{"formula": "CuPd(110) on Hf-ended SrHfO3(010) (orthorhombic perovskite structure)", "xc": "ML-r2SCAN+rVV10 with HSE06 band edges", "φBn [eV]": 2.9}
{"formula": "Nb (110)/Li2CO3 (001) interface", "xc": "ML-r2SCAN+rVV10 with HSE06 band edges", "φBn [eV]": 2.7}
{"formula": "Ce (111)/anatase-type TiO2 (001) interface", "xc": "ML-r2SCAN+rVV10 with HSE06 band edges", "φBn [eV]": 0.0}
{"formula": "W(110) on ZrO2(100) (polar orthorhombic hafnia structure)", "xc": "ML-r2SCAN+rVV10 with HSE06 band edges", "φBn [eV]": 1.5}
{"formula": "Ru(0001) on V2O5(001) (shcherbinaite structure)", "xc": "ML-r2SCAN+rVV10 with HSE06 band edges", "φBn [eV]": 0.5}
{"formula": "Bi (0001)/baddeleyite-type ZrO2 (111) interface", "xc": "ML-r2SCAN+rVV10 with HSE06 band edges", "φBn [eV]": 1.4}
{"formula": "RuAl (110)/α-cristobalite-type SiO2 (111) interface", "xc": "ML-r2SCAN+rVV10 with HSE06 band edges", "φBn [eV]": 4.5}
{"formula": "RuAl (110)/MgWO4 (010) interface", "xc": "ML-r2SCAN+rVV10 with HSE06 band edges", "φBn [eV]": 0.7}
{"formula": "Sb(0001) on Ca-ended CaZrO3(010) (orthorhombic perovskite structure)", "xc": "ML-r2SCAN+rVV10 with HSE06 band edges", "φBn [eV]": 3.3}
{"formula": "Cu3Au (111)/NaTaO3 (010) interface", "xc": "ML-r2SCAN+rVV10 with HSE06 band edges", "φBn [eV]": 0.7}
{"formula": "Sr (111)/YF3 (001) interface", "xc": "ML-r2SCAN+rVV10 with HSE06 band edges", "φBn [eV]": 2.3}
{"formula": "Ni (001)/CdF2 (110) interface", "xc": "ML-r2SCAN+rVV10 with HSE06 band edges", "φBn [eV]": 0.5}
{"formula": "Rh (111)/Sr-terminated SrHfO3 (101) interface", "xc": "ML-r2SCAN+rVV10 with HSE06 band edges", "φBn [eV]": 2.9}
{"formula": "Bi (0001)/Y2O3 (110) interface", "xc": "ML-r2SCAN+rVV10 with HSE06 band edges", "φBn [eV]": 3.1}
{"formula": "Pb(001) on LiYF4(101) (scheelite structure)", "xc": "ML-r2SCAN+rVV10 with HSE06 band edges", "φBn [eV]": 3.9}
{"formula": "Ag (111)/LiAlO2 (100) interface", "xc": "ML-r2SCAN+rVV10 with HSE06 band edges", "φBn [eV]": 2.5}
{"formula": "Cu(111) on PbF2(110) (fluorite structure)", "xc": "ML-r2SCAN+rVV10 with HSE06 band edges", "φBn [eV]": 2.5}
{"formula": "TiAl(101) on BaF2(111) (fluorite structure)", "xc": "ML-r2SCAN+rVV10 with HSE06 band edges", "φBn [eV]": 2.2}
{"formula": "Co(0001) on MgF2(100) (rutile structure)", "xc": "ML-r2SCAN+rVV10 with HSE06 band edges", "φBn [eV]": 3.0}
{"formula": "Li (110)/α-cristobalite-type SiO2 (001) interface", "xc": "ML-r2SCAN+rVV10 with HSE06 band edges", "φBn [eV]": 2.1}
{"formula": "Na(110) on CeO2(111) (fluorite structure)", "xc": "ML-r2SCAN+rVV10 with HSE06 band edges", "φBn [eV]": 0.7}
{"formula": "Pb(001) on CaF2(110) (fluorite structure)", "xc": "ML-r2SCAN+rVV10 with HSE06 band edges", "φBn [eV]": 4.5}
{"formula": "CuPd (110)/ZnWO4 (010) interface", "xc": "ML-r2SCAN+rVV10 with HSE06 band edges", "φBn [eV]": 0.9}
{"formula": "Al (111)/CeO2 (110) interface", "xc": "ML-r2SCAN+rVV10 with HSE06 band edges", "φBn [eV]": 0.7}